Surrogate-model predictions

A chromium interstitial next to a copper atom at an interstitial site in B3 AlAs was studied in ML-estimated HSE06 (remark: shallow levels aren't counted), where its transition level above valence band (+1/0) equals 1.84 eV.
A single Li interstitial and a single Na interstitial side by side in α-quartz SiO2 (space group P3221) was studied in ML-predicted HSE06, where its binding energy (positive if they attract) (Li_i(+1) + Na_i(+1) → Li_i–Na_i(+2)) equals -1.1 eV.
Within estimated HSE06, the 1NN complex of Hf substituting for Zn with Cu on the Zn sublattice in wurtzite ZnO is found to have a stabilization energy of the pair in Cu_Zn(0) + Hf_Zn(+2) → Cu_Zn–Hf_Zn(+2) of 0.14 eV.
Ge-site Sn complexed with a vanadium interstitial defect in zinc-blende Si0.5Ge0.5 (compositionally ordered alloy) was studied in ML-estimated HSE06, where its binding energy for neutral pair from neutral constituents (positive means attraction) equals 0.14 eV.
The Fe interstitial paired with the S-on-O substitution at nearest-neighbour distance in monoclinic ZrO2 was studied in ML-predicted HSE06 (remark: shallow levels aren't counted), where its E(+6/+5) − E_VBM equals 0.97 eV.
The Lu_In-Zr_In pair in bixbyite In2O3 (space group Ia-3) was studied in ML-HSE06, where its binding energy with the Fermi level at mid-gap equals 0.06 eV.
The V_O defect and Y substituting for In side by side in InGaZnO4 (space group P2/m) (an ordered alloy) was studied in estimated HSE06, where its association energy for Y_In(0) + v_O(0) → Y_In–v_O(0) equals -0.2 eV.
Within ML-estimated HSE06, a single Si atom replacing Zn paired with S substituting for Te at nearest-neighbour distance in sphalerite ZnTe is found to have a binding energy associated with S_Te(0) + Si_Zn(-2) → S_Te–Si_Zn(-2) of 0.49 eV.
Within ML-r2SCAN, Zr on interstitial sites in charge state +2 in TiO2 (space group I41/amd) (anatase) is found to have a migration barrier of 1.25 eV.
Be on Al's site next to interstitial Co in α-Al2O3 was studied in estimated HSE06, where its pair binding energy (Be_Al(0) + Co_i(+3) → Be_Al–Co_i(+3)) equals 1.2 eV.
Interstitial Be [+2] in fluorite CaF2 was studied in ML-predicted r2SCAN, where its migration barrier equals 0.93 eV.
Within ML-estimated HSE06, a single Sn atom replacing W directly beside one Na atom in place of a host W atom in 2H-WS2 (space group P63/mmc) is found to have a reaction energy gain for Na_W(-1) + Sn_W(-1) → Na_W–Sn_W(-2) of 0.46 eV.
Within estimated HSE06, the interstitial Ni atom, q = +1 in silicon is found to have a diffusion barrier of 0.19 eV.
Within estimated HSE06, interstitial Nb atoms, q = +2 in rock-salt MgO is found to have a kinetic barrier to long-range diffusion of 1.33 eV.
Mn_i in charge state +3 in GaN (space group P63mc) (wurtzite) was studied in ML-estimated r2SCAN, where its hopping barrier for long-range diffusion equals 1.29 eV.
C substituting for O paired with Mn substituting for Sn at nearest-neighbour distance in rutile SnO2 was studied in ML-estimated HSE06, where its binding energy (positive if they attract) (C_O(+2) + Mn_Sn(-1) → C_O–Mn_Sn(+1)) equals 2.09 eV.
Mg on the Mo sublattice directly beside Ca occupying one Mo site in bulk 2H-MoS2 was studied in estimated HSE06 (remark: shallow levels aren't counted), where its energy of the -1/-2 transition above the valence band top equals 0.76 eV.
P on C moving with a neighbouring V_C in rock-salt TaC was studied in ML-estimated r2SCAN, where its kinetic barrier to long-range diffusion equals 3.94 eV.
Within ML-estimated r2SCAN, the +4 state of the interstitial Zr atom in LiTaO3 (space group R3c) (rhombohedral) is found to have a migration barrier of 3.5 eV.
Within ML-HSE06, the As_O-Cu_i pair in HfZrO4 (space group Pc) (an ordered alloy) (remark: shallow levels aren't counted) is found to have an energy of the +6/+5 transition above the valence band top of 1.52 eV.
Within ML-estimated HSE06, K on Sn's site next to interstitial Co in litharge-type SnO (remark: shallow levels aren't counted) is found to have a E(+1/0) − E_VBM of 0.58 eV.
Within ML-HSE06, the 1NN complex of Zr on the Ge sublattice with substitutional Ga on the Ge site in α-quartz GeO2 (space group P3121) (remark: shallow levels aren't counted) is found to have a thermodynamic charge transition level (+1/0) from the valence band of 0.61 eV.
Within ML-HSE06, Cl on Te's site next to interstitial Ni in zinc-blende CdTe (space group F-43m) is found to have a binding energy for Cl_Te(+1) + Ni_i(0) → Cl_Te–Ni_i(+1) of 0.22 eV.
Within surrogate HSE06, Mo_i with charge +4 in InP (zinc-blende) is found to have a hopping barrier for long-range diffusion of 1.98 eV.